Neither calculated nor measured, every value below is a machine-learned model's estimate of what the named method would find. Some random noise has been added.

[ML-predicted HSE06] The association energy for neutral pair from neutral constituents (isolated defects minus complex) for O at the Si position paired with O at the Si position (OSi–OSi) in zinc-blende GeSi (compositionally ordered alloy) is 1.0 eV.
Method: ML-predicted HSE06; property: association energy for neutral defects (isolated defects minus complex); structure: a vacancy–O defect pair (Vac_{Ge}–Oᵢ) in zinc-blende Si₀.₅Ge₀.₅ (F-43m, #216, ordered alloy phase); value: about 2.1 eV.
When Al on Si's site next to La on Si's site in diamond cubic Si (Fd-3m) is treated with ML-predicted HSE06, the complex binding energy (isolated defects minus complex) for neutral pair from neutral constituents is 1.0 eV.
Checked the ML-predicted HSE06 binding energy of the complex (energy released on pairing) for neutral pair from neutral constituents for the Li–Fe complex (Li<sub>Si</sub>–Fe<sub>i</sub>) in elemental silicon-I and got 2.7 eV.
Using ML-predicted HSE06, we find that the binding energy of the complex (neutral pair from neutral constituents, > 0 is attractive) for a Sn_Ge-O_i pair in diamond-cubic Ge (Fd-3m, #227) is -0.1 eV.
The ML-predicted HSE06 binding energy (positive if they attract) (between neutral defects) for a Sn–Ni defect pair (Sn_Si–Niᵢ) in diamond cubic silicon is 0.2 eV.
Question: For the oxygen–gallium complex (O(Ge)–Ga(Ge)) in Ge, what is the pair binding energy (neutral defects, positive if bound) in ML-predicted HSE06? Answer: 1.14 eV.
Turning to Cd on Ge's site next to interstitial Co in diamond-cubic Ge (Fd-3m), the ML-predicted HSE06 binding energy for neutral defects (positive means attraction) amounts to 1.4 eV.
For N on Si's site next to interstitial Nb in diamond cubic Si (Fd-3m), the ML-predicted HSE06 binding energy (positive if they attract) (between neutral defects) is about 2.2 eV.
With the ML-predicted HSE06 functional, the total binding energy (fully separated minus clustered, neutral charge states throughout) for a vacant site bordered by four As in substitutional positions in diamond cubic Si works out to 7.1 eV.
The table lists the ML-predicted HSE06 attachment energy (one extra neutral interstitial joining a neutral cluster, positive if bound) for interstitial nickel trapped by the vacancy-dopant cluster Be4V in elemental silicon (Si) as 1.7 eV.
If you need the binding energy (positive if they attract) (between neutral defects) for a pair made of a boron-for-germanium substitution and a bromine-for-germanium substitution (BGe–BrGe) in zinc-blende Si$_{0.5}$Ge$_{0.5}$ (F$\bar{4}$3m, compositionally ordered alloy), ML-predicted HSE06 gives 1.5 eV.
The ML-predicted HSE06 value of the trapping energy (energy released when the neutral cluster binds one more neutral interstitial) for the AlV complex in silicon after capturing an extra molybdenum atom between lattice sites is about 2.68 eV.
Using ML-predicted HSE06, we find that the pair binding energy for neutral defects (> 0 is attractive) for Mg on Si's site next to Ti on Si's site in diamond cubic Si (Fd-3m) is 1.38 eV.
Based on ML-predicted HSE06, the binding energy E_b (neutral pair from neutral constituents, energy cost of separating the pair) for a Bi–Fe defect pair (Bi_Si–Fe_Ge) in zinc-blende SiGe (ordered mixed crystal) is estimated at about 1.7 eV.
In this work, the pair binding energy for neutral defects (positive means attraction) for Ru on Ge's site next to Se on Ge's site in zinc-blende SiGe (F-43m, an ordered alloy) at the ML-predicted HSE06 level is 1.0 eV.
